Surrogate-model predictions

surrogate r2SCAN+rVV10 run on film of hexagonal Hf(10-11) on tetragonal Ta2Ni(110) finished: work of separation per unit area = 4.41 J/m2
surrogate r2SCAN+rVV10 run on film of orthorhombic TlAgTe(001) on orthorhombic AlTaO4(010) finished: work of separation per unit area = 0.65 J/m2
surrogate r2SCAN+rVV10 run on film of hexagonal WB2(0001) on rock-salt TbAs(100) finished: work of separation per unit area = 2.9 J/m2
surrogate r2SCAN+rVV10 run on I4/mcm Ta2Si(112) on P-421c Pd4S(100) finished: work of separation per unit area = 4.69 J/m2
surrogate r2SCAN+rVV10 run on film of β-Mo2N(001) on chalcopyrite CuInTe2(110) (remark: this method failed a lab check: work of separation) finished: work of separation per unit area = 1.76 J/m2
surrogate r2SCAN+rVV10 run on film of Td-WTe2(001) on rhombohedral MoB2(01-12) finished: work of separation per unit area = 1.18 J/m2
surrogate r2SCAN+rVV10 run on film of L12 HfIr3(100) on rhombohedral Pd20Te7(01-12) finished: work of separation per unit area = 4.03 J/m2
surrogate r2SCAN+rVV10 run on Be(0001) on LaGaO3(010) (orthorhombic perovskite structure) (remark: this method failed a lab check: a work of adhesion's change between two substrates) finished: interface separation energy = 2.14 J/m2